C30H22N2 (space group No. 146) by ML-HSE06 with spin-orbit coupling where it matters, averaged at 300 K, over all directions -> mean hole mass in HSE06 8 mₑ
Sb3La/amorphous ZrO2 by ML-r²SCAN (remark: a learned potential made the glass; this method failed a lab check) -> effective work function 3.9 eV
K2B4O5(OH)4 (space group No. 60), antisite potassium on the hydrogen sublattice by ML-DD-RSH-CAM (remark: further charges may be stable) -> transition level above valence band (0/-1) 7.8 eV
junction between Al0.3125Ga0.6875As0.5625P0.4375 and Si, pseudomorphic on GaAs(001) by ML-HSE06 + spin-orbit coupling (remark: this method failed a lab check) -> hole barrier from the first layer into the second -0.2 eV
BeAsO3 (space group No. 1) by ML-r²SCAN+U -> mean electron effective mass 1.4 m_e
KNaSc2O4 (space group P-3m1), (01-12) surface by ML-r²SCAN+rVV10 -> surface energy 0.9 J/m2
Zn4Ac2S6O25 (space group No. 147) by ML-HSE06 -> predicted band gap 6.9 eV
AlB3N2 (space group No. 194) by ML-r²SCAN -> bulk modulus 242 GPa
amorphous H44C41P15 at 2.179 g/cm³ by ML-r²SCAN+rVV10 (remark: a learned potential made the glass) -> formation energy 0.1 eV/atom
a-SiO2/(Cs,Nb)Ox/a-HfO2 (Cs:Nb = 75:25 in the interlayer) by ML-r²SCAN (remark: a learned potential made the glass; this method failed a lab check; the HfO2 is largely crystalline) -> threshold shift -1.73 V
MoSb2O4(TeO3)2 (space group No. 15) by ML-r²SCAN+rVV10 -> hole mass 2.3 m_e
CaTiO3/KTa0.5Nb0.5O3 on KNbO3(001) by an ML model of a dielectric-dependent hybrid + spin-orbit coupling (remark: this method failed a lab check) -> electron barrier from the first layer into the second -0.5 eV
YMgO3 (space group No. 62), neutral vacant oxygen site, under oxygen-rich conditions by ML-r²SCAN+U -> formation energy 0.1 eV
CaZn2GeSbIr2 (space group No. 47) by ML-r²SCAN -> plasma energy in r2SCAN 4.3 eV
orthorhombic BaPd(010)/hexagonal WSe2(0001) interface by ML-r²SCAN+rVV10 (remark: this method failed a lab check) -> work of separation 0.6 J/m²
K2YNpSe4(100) slab (space group No. 10) by ML-r²SCAN+rVV10 -> ionization energy 3.0 eV